Estimates for ideal, clean interfaces

Task: estimate the estimated r²SCAN+rVV10 result for a film of MgTa₂O₆ (101) on ZnO₂H₂ (001).
Answer: work of separation 1.51 J/m²

Task: estimate the estimated r²SCAN+rVV10 result for a film of Ho (101̄1) on TmTl (110).
Answer: work of separation 2.09 J/m²

Q: What does estimated r²SCAN+rVV10 give for a film of ScAs (100) on BeO₂H₂ (011) (remark: this method failed a lab check: work of separation)?
A: The work of separation is 0.64 J/m².

Q: What does estimated r²SCAN+rVV10 give for a film of Li₂O (111) on Cr₂O₃ (0001)?
A: The work of separation is 1.79 J/m².

Q: What does estimated r²SCAN+rVV10 give for La(001) on NiSi(111) (MnP structure) (remark: this method has passed no lab check, and failed one on pairs that react)?
A: The work of separation is 2.92 J/m².

Task: estimate the estimated r²SCAN+rVV10 result for P63/mmc CuS(0001) on P63/mmc Hf(10-11).
Answer: work of separation 3.45 J/m²

Task: estimate the estimated r²SCAN+rVV10 result for P63/mmc NiAs(10-11) on P21/m HfSe3(101) (remark: this method failed a lab check: work of separation).
Answer: work of separation 1.22 J/m²

Task: estimate the estimated r²SCAN+rVV10 result for Fd-3m MgCu2(111) on P3121 GeO2(01-11) (remark: this method failed a lab check: work of separation).
Answer: work of separation 3.09 J/m²

Task: estimate the estimated r²SCAN+rVV10 result for the V (110)/TiO2-terminated BaTiO₃ (001) interface (remark: this method failed a lab check: a work of adhesion's change between two substrates).
Answer: work of separation 3.42 J/m²

Task: estimate the estimated r²SCAN+rVV10 result for Fd-3m YNi2(100) on Fm-3m Co2FeSi(111).
Answer: work of separation 4.22 J/m²

Task: estimate the estimated r²SCAN+rVV10 result for the W (110)/SrO (110) interface (remark: this method failed a lab check: a work of adhesion's change between two substrates).
Answer: work of separation 1.89 J/m²

Q: What does estimated r²SCAN+rVV10 give for a film of TaN (101̄0) (P6̄m2) on Ti₃Al (101̄0)?
A: The work of separation is 3.62 J/m².

Task: estimate the estimated r²SCAN+rVV10 result for a film of Zr₃Te (110) on Pt₃Si (101̄).
Answer: work of separation 5.41 J/m²

Task: estimate the estimated r²SCAN+rVV10 result for Pm-3m YPt3(110) on Pm-3m HoHg(110).
Answer: work of separation 3.75 J/m²

Task: estimate the estimated r²SCAN+rVV10 result for a film of Ag₂F (011̄1) on Ti (101̄1).
Answer: work of separation 3.86 J/m²

Q: What does estimated r²SCAN+rVV10 give for Ga(010) on Sc-ended ScB2(0001) (aluminium diboride structure) (remark: this method has passed no lab check, and failed one on pairs that react)?
A: The work of separation is 2.89 J/m².

Q: What does estimated r²SCAN+rVV10 give for a film of K₃OI (110) on ZnSnF₆ (011̄2)?
A: The work of separation is 0.54 J/m².

Q: What does estimated r²SCAN+rVV10 give for a film of Ni₃P (110) on MnGa (001)?
A: The work of separation is 3.39 J/m².

Task: estimate the estimated r²SCAN+rVV10 result for a film of SrRuO₃ (010) on InTe (100).
Answer: work of separation 1.24 J/m²

Task: estimate the estimated r²SCAN+rVV10 result for a film of SrGeTeO₆ (112̄0) on InGaP₂ (001) [zincblende (100)].
Answer: work of separation 1.25 J/m²

Q: What does estimated r²SCAN+rVV10 give for a film of NiS (101̄1) on Pd₃Sn (111)?
A: The work of separation is 1.96 J/m².

Task: estimate the estimated r²SCAN+rVV10 result for a film of TaGe₂ (0001) on monoclinic MoO₂ (101̄).
Answer: work of separation 1.79 J/m²

Q: What does estimated r²SCAN+rVV10 give for Cu3Au(111) on V-ended V3Si(111) (A15 structure) (remark: this method has passed no lab check, and failed one on pairs that react)?
A: The work of separation is 3.47 J/m².

Q: What does estimated r²SCAN+rVV10 give for I4/mcm Ta2B(211) on Fm-3m LiCl(100) (remark: this method failed a lab check: work of separation)?
A: The work of separation is 0.6 J/m².

Q: What does estimated r²SCAN+rVV10 give for a film of TaRu (110) on MgMoO₄ (110) (remark: this method failed a lab check: work of separation)?
A: The work of separation is 1.81 J/m².

Q: What does estimated r²SCAN+rVV10 give for a film of Zr₃AlN (001) on TaIrTe₄ (001)?
A: The work of separation is 1.48 J/m².

Task: estimate the estimated r²SCAN+rVV10 result for the Pb (001)/AlF₃ (011̄2) interface (remark: this method failed a lab check: a work of adhesion's change between two substrates).
Answer: work of separation 0.25 J/m²

Q: What does estimated r²SCAN+rVV10 give for Pm-3m LaPd3(110) on P21/c Ca3WO6(10-1) (remark: this method failed a lab check: work of separation)?
A: The work of separation is 1.93 J/m².

Q: What does estimated r²SCAN+rVV10 give for a film of PtSn (101̄0) on La₂O₂Te (101) (remark: this method failed a lab check: work of separation)?
A: The work of separation is 0.8 J/m².

Task: estimate the estimated r²SCAN+rVV10 result for P42/mnm RuO2(100) on P21/c Pd7Se2(001).
Answer: work of separation 1.33 J/m²

Q: What does estimated r²SCAN+rVV10 give for a film of YH₂ (111) on SrCl₂ (111) (remark: this method failed a lab check: work of separation)?
A: The work of separation is 0.22 J/m².

Task: estimate the estimated r²SCAN+rVV10 result for Pm-3m SrHg(111) on R-3m B6O(0001) (remark: this method failed a lab check: work of separation).
Answer: work of separation 2.95 J/m²